This document contains no calculations or measurements, only machine-learned estimates of what each named method would give. Some random noise has been added.

At the ML-estimated r2SCAN level, the relaxed adhesion energy (work per area to split the interface, minimized over which surface keeps the impurity) for the Rh(111)/rock salt-type TiN(001) interface with an amount of F equivalent to 1/4 ML (remark: not checked against measurements) is 0.1 J/m².
In ML-estimated r2SCAN+rVV10, the relaxed work of separation (cost per unit area of detaching the film, with the impurity on the more favourable face) associated with Pd(001) on rutile-type SnO2(110) with 11.6 atoms/nm² of B trapped beneath the film (remark: this method failed a lab check: a work of adhesion's change between two substrates) is 1.9 J/m².
The work of adhesion (energy per area to part the interface into relaxed surfaces, leaving the impurity where the energy is lower) obtained with ML-estimated r2SCAN+rVV10 for Pt(111)/fluorite-type CaF2(111) with 5.6 B atoms per square nanometre between film and substrate (remark: this method failed a lab check: a work of adhesion's change between two substrates) is 1.0 J/m².
Note on the interface between V(110) and Zr-ended Zr2SnC(0001) (211 MAX structure) containing 1.1e15 atoms/cm² of Ti (remark: not checked against measurements): work of separation (relaxed separated slabs minus the joined interface, per unit area, with the impurity on its preferred side) with ML-estimated r2SCAN is 3.3 J/m².
The predicted relaxed work of adhesion for the CuPd(110)/Hf-ended orthorhombic perovskite-type SrHfO3(101) junction incorporating 0.40 ML of F (remark: this method failed a lab check: a work of adhesion's change between two substrates), using ML-estimated r2SCAN+rVV10, is 1.3 J/m².
Density functional theory with ML-estimated r2SCAN+rVV10 puts the work of separation (relaxed separated slabs minus the joined interface, per unit area, with the impurity on its preferred side) for the Sn(100)-on-Sc-ended aluminium diboride-type ScB2(0001) interface carrying 9.0e14 N atoms per square centimetre (remark: this method has passed no lab check, and failed one on pairs that react) at 1.9 J/m².
The ML-estimated r2SCAN result for the interfacial work of separation (both surfaces relaxed, impurity retained by the one that binds it more strongly) of Ru(0001) in contact with LiTaO3(10-10) (lithium niobate structure) across an interface containing F at a dose of 6.4e14 cm^-2 (remark: not checked against measurements) is about 1.20 J/m2.
